ML-r²SCAN+rVV10 with HSE06 band edges gives P2_12_12_1 Ag2GeO3(010) contacted by Fm-3m Al(111) (remark: this method failed a lab check) an n-type SBH of -0.11 eV.
ML-r²SCAN+rVV10 with HSE06 band edges predicts that C2/m Gd3BiO3(001) contacted by Fm-3m Pd(110) (remark: this method failed a lab check; 4f levels left out) has an n-type SBH of 1.13 eV.